Crystal  Functional  Remark  Estimated optical gap E_opt from Tauc extrapolation [eV]
amorphous titanium-arsenic-tellurium (30 at.% Ti, 36 at.% As and 34 at.% Te)  ML-r²SCAN with HSE06's shift  a learned potential made the glass; this method failed a lab check  1.3